Neural-network predictions for materials that may not exist (not first-principles results)

amorphous Pb17.2Si13.6Zr9.2O53.9N6 by ML-r²SCAN (remark: a learned potential made the glass) => static dielectric constant 16.2
amorphous B/La-doped SiO2 (18 cation % B and 5 cation % La) by ML-r²SCAN (remark: a learned potential made the glass) => static dielectric constant 4.38
amorphous germanium-silicon-antimony-tellurium (30 at.% Ge, 29 at.% Si, 36 at.% Sb and 5 at.% Te) by ML-r²SCAN (remark: a learned potential made the glass) => static dielectric constant 24.2
amorphous Zr52Ti28Sc20 oxide by ML-r²SCAN (remark: a learned potential made the glass) => static dielectric constant 24.5
amorphous Bi18.6Nb15.3O66.1 by ML-r²SCAN (remark: a learned potential made the glass) => static dielectric constant 28.7
amorphous Zr18.6La8.5Si6.9Ba6.5O38.8N20.9 by ML-r²SCAN (remark: a learned potential made the glass) => static dielectric constant 20.6
amorphous Ge48Hf11Te19Se22 by ML-r²SCAN (remark: a learned potential made the glass) => static dielectric constant 23.6
amorphous Ga46Co29In20Sn5 oxide by ML-r²SCAN (remark: a learned potential made the glass) => static dielectric constant 13.1
amorphous Ge26As10Ga19Se45 by ML-r²SCAN (remark: a learned potential made the glass) => static dielectric constant 16.6
amorphous Si29.3B5.6O61.2N3.9 by ML-r²SCAN (remark: a learned potential made the glass) => static dielectric constant 3.88
amorphous Ti14.8Al14.4Sr9.7O61 by ML-r²SCAN (remark: a learned potential made the glass) => static dielectric constant 13.6
amorphous Sb59Sn33Zn8 oxide by ML-r²SCAN (remark: a learned potential made the glass) => static dielectric constant 14.6
amorphous In20.3W5.7Al5Si4.6O64.3 by ML-r²SCAN (remark: a learned potential made the glass) => static dielectric constant 13.0
amorphous Al-doped Ta2O5 (14 cation % Al) by ML-r²SCAN (remark: a learned potential made the glass) => static dielectric constant 16.3
amorphous Ge19.9Al9.1Si5.9O65.2 by ML-r²SCAN (remark: a learned potential made the glass) => static dielectric constant 6.02
amorphous Al21Sb28Se51 by ML-r²SCAN (remark: a learned potential made the glass) => static dielectric constant 18.5
amorphous Mg25Te14.8Pb6.5O38.6N15 by ML-r²SCAN (remark: a learned potential made the glass) => static dielectric constant 15.4
amorphous Al34Zr25Ba24Si17 oxide by ML-r²SCAN (remark: a learned potential made the glass) => static dielectric constant 11.8
amorphous Hf/Si-doped Al2O3 (15 cation % Hf and 4 cation % Si) by ML-r²SCAN (remark: a learned potential made the glass) => static dielectric constant 9.9
amorphous ITO (In:Sn = 68:32) by ML-r²SCAN (remark: a learned potential made the glass) => static dielectric constant 15.8
amorphous Si44H56 at 2.067 g/cm³ by ML-r²SCAN (remark: a learned potential made the glass) => static dielectric constant 9.9
amorphous Ta-doped HfO2 (23 cation % Ta) by ML-r²SCAN (remark: a learned potential made the glass) => static dielectric constant 19.3
amorphous In3Ge2 by ML-r²SCAN (remark: a learned potential made the glass) => static dielectric constant 27.7
amorphous Zr28.7Al4.8Sc3.3O50.6N12.6 by ML-r²SCAN (remark: a learned potential made the glass) => static dielectric constant 24.1